At the ML-r2SCAN+rVV10 level, Mg7TiZn2Te2Se9 (space group Cmc21) (remark: without LO-TO splitting) shows a highest optical phonon frequency at Γ of 329 cm^-1.

At the ML-r2SCAN+rVV10 level, C10H6Cl6As2Be (space group P-4b2) (remark: without LO-TO splitting) shows a highest optical phonon frequency at Γ of 3012 cm^-1.

According to ML-HSE, LHO (space group Fd-3m) (remark: without LO-TO splitting) has a highest optical phonon frequency at Γ of 762 cm^-1.

At the ML-r²SCAN level, ZnAg2V4O12 (space group P4/mmm) (remark: without LO-TO splitting) shows a highest optical phonon frequency at Γ of 983 cm^-1.

At the ML-r²SCAN level, Ba2HfZrTe2O12 (space group P2/m) (remark: without LO-TO splitting) shows a highest optical phonon frequency at Γ of 778 cm^-1.

According to ML-r2SCAN+rVV10, nitrogen monosulfide (space group R3) (remark: without LO-TO splitting) has a highest optical phonon frequency at Γ of 1628 cm^-1.

At the ML-r²SCAN level, Ba5Sr15B12O36F4 (space group P2_1/c) (remark: without LO-TO splitting) shows a highest optical phonon frequency at Γ of 1361 cm^-1.

At the ML-HSE level, distrontium titanate (space group Pbam) (remark: without LO-TO splitting) shows a highest optical phonon frequency at Γ of 651 cm^-1.

At the ML-r²SCAN level, YNi2Cs3 (space group P6/mmm) (remark: without LO-TO splitting) shows a highest optical phonon frequency at Γ of 247 cm^-1.

According to ML-r²SCAN, KCu(SO4)F (space group C2/c) (remark: without LO-TO splitting) has a highest optical phonon frequency at Γ of 1195 cm^-1.

According to ML-r2SCANh, diarsenic pentasulfide (space group Cm) (remark: without LO-TO splitting) has a highest optical phonon frequency at Γ of 514 cm^-1.

According to ML-r2SCAN+U, C9H15NO (space group P2_1) (remark: without LO-TO splitting) has a highest optical phonon frequency at Γ of 3189 cm^-1.

According to ML-r2SCAN+rVV10, Al6Ag4As3IrS8 (space group Cmc2_1) (remark: without LO-TO splitting) has a highest optical phonon frequency at Γ of 492 cm^-1.

According to ML-r2SCAN+rVV10, Cs4La3YS8 (space group R-3m) (remark: without LO-TO splitting) has a highest optical phonon frequency at Γ of 275 cm^-1.

At the ML-r2SCAN+U level, CaNi3(V2O7)2 (space group P2_1/c) (remark: without LO-TO splitting) shows a highest optical phonon frequency at Γ of 972 cm^-1.

At the ML-r²SCAN level, K2Ba2TiNbBi2O12 (space group P4_2/mmc) (remark: without LO-TO splitting) shows a highest optical phonon frequency at Γ of 733 cm^-1.

According to ML-r²SCAN, SiNi12Sn3O20 (space group R-3m) (remark: without LO-TO splitting) has a highest optical phonon frequency at Γ of 739 cm^-1.

At the ML-r2SCAN+rVV10 level, C6H14N4 (space group P2_1/m) (remark: without LO-TO splitting) shows a highest optical phonon frequency at Γ of 3305 cm^-1.

According to ML-r²SCAN, α-NaTiO(PO4) (remark: without LO-TO splitting) has a highest optical phonon frequency at Γ of 1136 cm^-1.

At the ML-r²SCAN level, Cs2Fe15PtBr6O42 (space group R-3) (remark: without LO-TO splitting) shows a highest optical phonon frequency at Γ of 783 cm^-1.

According to ML-r2SCANh, TiSnO4 (space group P2/c) (remark: without LO-TO splitting) has a highest optical phonon frequency at Γ of 794 cm^-1.

At the ML-r²SCAN level, AgGaSeS (space group Cc) (remark: without LO-TO splitting) shows a highest optical phonon frequency at Γ of 344 cm^-1.

According to ML-r2SCAN+rVV10, GeSb4S7 (space group P2_1/m) (remark: without LO-TO splitting) has a highest optical phonon frequency at Γ of 343 cm^-1.

At the ML-r²SCAN level, GaAl4Sb5 (space group P-1) (remark: without LO-TO splitting) shows a highest optical phonon frequency at Γ of 328 cm^-1.